CrO₉Pb₃Ti₂ [C2/m]
functional: ML-r2SCAN+U
bulk-to-shear modulus ratio: 1.9

S₈Sc₂Se₄TeY₄ [R-3]
functional: ML-r2SCAN meta-GGA
A^U: 0.8